Estimates for ideal, clean interfaces

Within ML-predicted r2SCAN+rVV10, orthorhombic PtGeSe(100)/cubic ZnSe2(100) is found to have a work of separation (WoS) of 0.94 J/m^2.